Estimated by a model fitted to DFT

{"formula": "anatase (TiO2)", "case": "complex of beryllium in place of one titanium atom and nitrogen replacing an oxygen atom", "xc": "estimated HSE06", "remark": "shallow levels aren't counted", "+5/+3 ionization level above the VBM [eV]": 1.68}
{"formula": "alpha-quartz SiO2", "sg": "P3221", "case": "Ba atom occupying a Si site paired with C in place of one Si atom", "xc": "ML-estimated HSE06", "remark": "shallow levels aren't counted", "transition level above valence band (+2/+1) [eV]": 0.61}